Surrogate-model predictions

baddeleyite-type HfO2, extra, interstitial Ni atom beside a vacancy on the O site by ML-predicted HSE06 -> energy lowering upon pairing, v_O(-1) + Ni_i(-1) → v_O–Ni_i(-2) 1.56 eV